Machine-learning estimates, not calculations

With ML-estimated HSE06, we obtain for an interstitial H atom adjacent to the Ta-on-Al substitution in α-Al2O3 a binding energy associated with Ta_Al(0) + H_i(-1) → Ta_Al–H_i(-1) of 1.45 eV.

With surrogate HSE06, we obtain for B on C's site next to interstitial K in diamond an equilibrium binding energy at mid-gap of 1.24 eV.

Calculations on the complex formed by Sn substituting for C and vanadium substituting for Si in 4H-SiC in P6₃mc with surrogate HSE06 hybrid DFT yield a binding energy (positive if they attract) (Fermi level at mid-gap) of 0.94 eV.

Calculations on P on O's site next to Se on O's site in α-quartz GeO2 in P3121 with ML-HSE06 yield a complex binding energy, P_O(+1) + Se_O(0) → P_O–Se_O(+1) of 1.15 eV.

With estimated HSE06, we obtain for the Sn_Hf-K_i complex in monoclinic HfO2 a binding energy when E_F lies at mid-gap of 0.22 eV.

With estimated HSE06, we obtain for the first-neighbour pair formed by Ga occupying one As site and Mg substituting for Ga in zinc-blende GaAs a E_B (neutral) of 0.9 eV.

With estimated HSE06, we obtain for the Ag_Hf-Zn_Zr pair in Hf0.5Zr0.5O2 in hafnia's polar orthorhombic form, with Hf and Zr in alternate (001) planes a binding energy for Ag_Hf(-3) + Zn_Zr(-2) → Ag_Hf–Zn_Zr(-5) of -0.58 eV.

Calculations on the V_O defect directly beside the Be-on-La substitution in A-La2O3 with ML-HSE06 yield a charge-neutral pair binding energy of 3.56 eV.

Calculations on the first-neighbour pair formed by Fe occupying one In site and a single Be atom replacing In in bixbyite In2O3 with estimated HSE06 yield a binding energy (positive if they attract) (Be_In(0) + Fe_In(0) → Be_In–Fe_In(0)) of 0.31 eV.

Calculations on Fe at an Al site beside substitutional Be on the Al sublattice in 2H-AlN with surrogate HSE06 yield a binding energy (positive if they attract) (Be_Al(0) + Fe_Al(0) → Be_Al–Fe_Al(0)) of 0.29 eV.

Calculations on a complex of tin on the boron site and interstitial hydrogen in zinc-blende BN with ML-estimated HSE06 yield a defect-pair binding energy for Sn_B(+1) + H_i(-1) → Sn_B–H_i(0) of 2.04 eV.

With surrogate HSE06, we obtain for Hf on Ga's site next to interstitial Ni in wurtzite GaN a charge-conserving binding energy for Hf_Ga(+1) + Ni_i(0) → Hf_Ga–Ni_i(+1) of 0.15 eV.

With ML-predicted HSE06, we obtain for substitutional Be on the W site next to a vacancy left by a missing Se atom in 2H-WSe2 a binding energy of the pair in charge state 0 of 1.48 eV.

Calculations on the nearest-neighbour configuration of In at a site normally held by Mg and a single H interstitial in rock-salt MgO with surrogate HSE06 yield a binding energy (positive if they attract) (In_Mg(+1) + H_i(+1) → In_Mg–H_i(+2)) of -0.49 eV.

Calculations on an Y atom occupying a Si site paired with a Li_i interstitial in α-quartz SiO2 with estimated HSE06 yield a binding energy when E_F lies at the conduction band's bottom of 0.16 eV.

Calculations on a complex of aluminum replacing an indium atom and beryllium at an indium site in ZB InP with surrogate HSE06 yield a binding energy (Fermi level at the valence band's top) of -0.06 eV.